A fitted model's guesses for materials that may not exist (not first-principles results):

Li₄Ca₃Ce₉Zn₄Ni₁₂ in P3m1, #156 was studied in ML-DFT (r2SCAN), where its K_0 equals 55 GPa.

Within ML-DFT (r2SCAN), ZrCu₂Ru₂₀ in P6̄2m, #189 is found to have a modulus of elasticity in shear of 152 GPa.

Within ML-r2SCAN+U, SiPO4 in Cmcm (at 300 K) is found to have a phonon thermal conductivity of the isotopically pure crystal of 20.8 W m-1 K-1.

CdZnS₂ in Pna2₁, #33 (temperature: 300) was studied in ML-DFT (r2SCAN), where its κ_L (avg., isotopically pure, 300 K, r2SCAN-BTE) equals 9.5 W m-1 K-1.

I41/a SrWO4(112) on Pna21 ZnGeN2(010) was studied in ML-r2SCAN+rVV10 (remark: this method failed a lab check), where its work of interfacial separation equals 1.18 J m⁻².

Li₅B₄ in R3̄m, #166 was studied in ML-DFT (r2SCAN), where its formation enthalpy equals -0.14 eV per atom.

CrMgF₃(112̄0) in R3̄c, #167 (from the bulk band edges) was studied in ML-DFT (r2SCAN), where its ionization energy equals 4.26 eV.

TiAl₃(112) (I4/mmm) on a Co₂MnSi(211) (Fm3̄m) substrate was studied in ML-r2SCAN+rVV10 (remark: this method failed a lab check), where its work of interfacial separation equals 4.02 J m⁻².

monolayer MoSi2N4 on Fe(110) was studied in ML-r2SCAN+rVV10, where its W_ad (unrelaxed) equals 0.44 J m⁻².

Within ML-DFT (r2SCAN), MoNi₇C(110) in I4̄m2, #119 is found to have a γ_surf of 2.26 J m⁻².

Within ML-DFT (r2SCAN), Au₂W(010) in Cmme, #67 is found to have a workfunction of 4.85 eV.

Within ML-DFT (r2SCAN), Ca₂Pd₂Zn in Immm, #71 is found to have a modulus of elasticity in shear of 28.5 GPa.

Within ML-r2SCAN+D3, non-crystalline Si₈As₁₇Te₅₅S₂₀ (at.%) (remark: a learned potential made the glass) is found to have a ΔE_f of -0.04 eV per atom.

ZrTa₂N₃ in R3̄m, #166 was studied in ML-DFT (r2SCAN), where its K_0 equals 324 GPa.

Within ML-r2SCAN+rVV10, the Nb₃IrS₈ bilayer (remark: this method failed a lab check) is found to have an interlayer separation energy of 0.354 J m⁻².

Within ML-DFT (r2SCAN), non-crystalline (SiO₂)₀.₇₈₈(Ta₂O₅)₀.₁₆₄(Sc₂O₃)₀.₀₄₈ (remark: a learned potential made the glass) is found to have an estimated E_gap (incl. tail states) of 4.01 eV.